Estimated by a model fitted to DFT

formula	method	work of separation [J/m²]
NdMg2 (110) [Fd-3m] on top of TbAs (100) [Fm-3m]	estimated r²SCAN+rVV10	1.7